Estimates for ideal, clean interfaces

compound, functional, remark, result
rock-salt ErAs (100) covered by orthorhombic PtSi (011), ML-r2SCAN+rVV10, -, work of separation (WoS) 1.53 J m-2
pyrochlore Lu2Sn2O7 (110) covered by cubic ZrO2 (110), ML-r2SCAN+rVV10, -, work of separation (WoS) 2.03 J m-2
TiN (001) bonded to Sn-terminated orthorhombic perovskite-type CaSnO3 (010), ML-r2SCAN+rVV10, this method failed a lab check: a work of adhesion's change between two substrates, interfacial cleavage energy 2.25 J m-2
P-3m1 TiSe2(0001) on Fm-3m PtSn2(111), ML-r2SCAN+rVV10, -, work of separation (WoS) 0.56 J m-2